Neural-network predictions (not simulated directly).

O₅Sr₄Zn (Pnma, orthorhombic) by ML-DFT (r2SCAN) (remark: without LO-TO splitting) → highest zone-center phonon frequency 531 cm-1
PSZr (P4/nmm, tetragonal) by ML-DFT (r2SCAN) → phonon-limited resistivity at 300 K 26.2 μΩ cm
CaAgCuCl4 (P21) by ML-vdW-DF-cx → formation energy -1.37 eV/atom
Mg₄Ni₂O₃S₃ (Pmmn, orthorhombic) by ML-r²SCAN+U → mean electron effective mass 2.57 m_e
As₄BeHgSi₂(0001) surface (P3, trigonal), from the bulk band edges by ML-hybrid DFT (HSE06) → ionization energy 5.08 eV
Bi₂Cu₄MnO₇ (C2, monoclinic) by ML-DFT (r2SCAN) → estimated band gap 0.90 eV
BaF₆V₂ (P6₃, hexagonal) by ML-r²SCAN+U → hole mass 29.1 m_e
tetragonal KInTe₂ (100) with a rhombohedral RbLaS₂ (10-14) overlayer by ML-r²SCAN+rVV10 with HSE06 band edges → valence offset (film less substrate) -0.13 eV
amorphous Zn₀.₆Sm₀.₄O₁.₂–silicon interface by ML-r²SCAN with hybrid band edges (remark: a learned potential made the glass; this method failed a lab check; 4f levels left out) → electron barrier 0.30 eV
amorphous Sc₀.₈Mg₀.₂O₁.₄–gallium nitride interface by ML-r²SCAN with hybrid band edges (remark: a learned potential made the glass; this method failed a lab check) → electron barrier 1.70 eV
Ge₅P₂Zn (P-4m2, tetragonal) by ML-r²SCAN+rVV10 → plasma frequency 0.96 eV
amorphous Sb24Se56Te20 by ML-r²SCAN+rVV10 (remark: a learned potential made the glass) → Young's modulus 19.1 GPa